Crystal, Symmetry, Case, Method, Remark, Result
W(110) coating on rock salt-type KBr(110), -, -, ML-r2SCAN+rVV10, this method failed a lab check, interfacial work of separation 0.6 J/m2
GaFeSm3S7, "P6_3, No. 173", -, ML-r2SCAN, -, mh* 5 m_e
amorphous As42Si10Se34S14, -, -, ML-r2SCAN+D3, a learned potential made the glass, formation energy E_f -0.1 eV per atom
Pd6MnY, "Pbam, No. 55", "V_Pd (q = 0), Pd-rich conditions", ML-r2SCAN, -, formation energy E_f 1.2 eV
LiAsF6, R-3, "(10-14) surface, from the bulk band edges", ML-HSE06, -, ionization potential (IP) 12.1 eV
WK2Se4, "Pnma, No. 62", -, ML-r2SCAN, -, electronic part of the relative permittivity at the r²SCAN level 5.1
Ga3W2Zr4C3, "Pn-3m, No. 224", -, ML-r2SCAN, -, shear modulus μ 108 GPa
Al2O3/Pt3Cd interface, -, -, ML-r2SCAN, a learned potential made the glass; this method failed a lab check, "effective gate work function φm,eff 4.7 eV"
Mg4La3, "I4/mmm, No. 139", -, ML-r2SCAN, -, plasma energy 3.1 eV
Zr2Ga/β-Ga2O3(001) interface, -, -, ML-r2SCAN, -, interfacial energy -2.3 J/m2
"tetragonal Ca4P2O(001)/orthorhombic SiB3(100), lattice match 2", -, -, ML-r2SCAN+rVV10 with HSE06 band edges, -, VBO (Ca4P2O relative to SiB3) 0.0 eV
β-W, -, dilute Al impurity, ML-r2SCAN, -, solution energy E_sol (elemental solute reference) 0.0 eV
PtS2, "R-3m, No. 166", As_S, ML-r2SCAN+rVV10 with HSE06 band edges, further charges may be stable, trap level Et − Ev (-/0) 0.8 eV
P21/m ZrSe3(001) on P-4m2 CdZnTe2(112) [zincblende (110)], -, -, ML-r2SCAN+rVV10, this method failed a lab check, interfacial work of separation 0.2 J/m2
Sr3Na6Cs3P35, "Fmmm, No. 69", temperature: 300, ML-r2SCAN, -, "κL (avg., isotopically pure, 300 K, r2SCAN-BTE) 0.4 W m-1 K-1"
TiK2Te3O12, "R-3m, No. 166", -, ML-r2SCAN, -, compression modulus 115 GPa
Si0.4La0.31Zr0.29O1.48N0.24 glass, -, -, ML-r2SCAN+rVV10, a learned potential made the glass, density 4.8 g/cm3
Nb3La2O8S2, "Pnnm, No. 58", "La–Nb antisite pair, charge: 0", ML-r2SCAN, -, E_f (close antisite pair) 4.2 eV
VRb4Cl6, "P4/mnc, No. 128", -, ML-r2SCAN+U+rVV10, -, predicted band gap Eg 3.1 eV
InNiTi2O6, "Pc, No. 7", -, ML-r2SCAN+U, -, ΔEf -2.5 eV per atom
"Al2O3–SiO2–Bi2O3 glass (38.1 mol% Al2O3, 50.7 mol% SiO2, 11.2 mol% Bi2O3)", -, -, ML-r2SCAN+rVV10, a learned potential made the glass, elastic modulus (E) 91 GPa
amorphous Ge oxynitride with 42% N, -, -, ML-r2SCAN+rVV10, a learned potential made the glass, elastic modulus (E) 90 GPa
As71Te9Se20 glass (at.%), -, -, ML-r2SCAN+D3, a learned potential made the glass, formation energy E_f 0.1 eV per atom
CaBC7, Amm2, -, ML-r2SCAN, -, shear modulus μ 90 GPa